Surrogate-model predictions

polar orthorhombic hafnium(IV) oxide in Pca2₁, orthorhombic, phosphorus at the oxygen position adjacent to tungsten at the hafnium position by ML-predicted HSE06 → binding energy of the complex (isolated defects minus complex) for E_F at the CBM -0.33 eV
2H-tungsten(IV) selenide in P6₃/mmc, hexagonal, hafnium at the tungsten position adjacent to scandium at the tungsten position by ML-HSE06 → binding energy of the complex (isolated defects minus complex) for Hf(W)⁻² + Sc(W)⁻¹ -> (Hf(W)-Sc(W))⁻³ -0.72 eV
zincite (zinc monoxide), oxygen antisite on the zinc site adjacent to tantalum at the zinc position by ML-estimated HSE06 → binding energy of the complex (isolated defects minus complex) for O(Zn)⁰ + Ta(Zn)⁺³ -> (O(Zn)-Ta(Zn))⁺³ 1.04 eV
zinc-blende indium monophosphide in F-43m, cubic, missing indium atom adjacent to the beryllium interstitial by ML-estimated HSE06 → binding energy of the complex (isolated defects minus complex) for v(In)⁻² + Beᵢ⁺² -> (v(In)-Beᵢ)⁰ 2.68 eV
beta-gallium sesquioxide, missing gallium atom adjacent to the fluorine interstitial by surrogate HSE06 → binding energy of the complex (isolated defects minus complex) for v(Ga)⁺¹ + Fᵢ⁻¹ -> (v(Ga)-Fᵢ)⁰ 1.86 eV
3C-carborundum, aluminum at the silicon position adjacent to chlorine at the carbon position by ML-HSE06 → binding energy of the complex (isolated defects minus complex) for Al(Si)⁻¹ + Cl(C)⁺² -> (Al(Si)-Cl(C))⁺¹ 1.69 eV
zinc-blende boron nitride, missing nitrogen atom adjacent to the copper interstitial by ML-HSE06 → binding energy of the complex (isolated defects minus complex) for v(N)⁺¹ + Cuᵢ⁺¹ -> (v(N)-Cuᵢ)⁺² 1.43 eV
hafnium zirconate (HfZrO₄) in Pc, monoclinic, copper at the hafnium position adjacent to tantalum at the hafnium position, an ordered alloy by ML-predicted HSE06 → binding energy of the complex (isolated defects minus complex) for neutral pair from neutral constituents 4.15 eV
α-aluminum(III) oxide in R-3c, rhombohedral, beryllium at the aluminum position adjacent to the hydrogen interstitial by surrogate HSE06 → binding energy of the complex (isolated defects minus complex) for Be(Al)⁻¹ + Hᵢ⁻¹ -> (Be(Al)-Hᵢ)⁻² -0.3 eV
wurtzite aluminium nitride, scandium at the aluminum position adjacent to zirconium at the aluminum position by ML-HSE06 → binding energy of the complex (isolated defects minus complex) for E_F at midgap 0.01 eV
baddeleyite (zirconium(IV) oxide), gallium at the zirconium position adjacent to lutetium at the zirconium position by ML-estimated HSE06 → binding energy of the complex (isolated defects minus complex) for Ga(Zr)⁰ + Lu(Zr)⁰ -> (Ga(Zr)-Lu(Zr))⁰ 1.42 eV
wurtzite gallium mononitride, fluorine interstitial adjacent to the oxygen interstitial by ML-predicted HSE06 → binding energy of the complex (isolated defects minus complex) for Fᵢ⁻¹ + Oᵢ⁻² -> (Fᵢ-Oᵢ)⁻³ -0.23 eV
low quartz (silicon(IV) oxide), calcium at the silicon position adjacent to zirconium at the silicon position by ML-estimated HSE06 → binding energy of the complex (isolated defects minus complex) for Ca(Si)⁺² + Zr(Si)⁰ -> (Ca(Si)-Zr(Si))⁺² 0.64 eV